Machine-learning estimates for real and hypothetical materials

When non-crystalline Si₂₆.₄La₉.₈O₅₆.₈N₇ is calculated with an ML model of a learned potential, the ρ is 3.56 g/cm³.
When V₂Ni₂Al (#74) is calculated with ML-r2SCAN, the modulus of rigidity (G) is 79 GPa.